Machine-learning estimates, not calculations

When Mn at an interstitial site directly beside the N_i defect in ferroelectric orthorhombic HfO2 is calculated with ML-predicted HSE06, the complex binding energy for total charge +5 is -0.62 eV.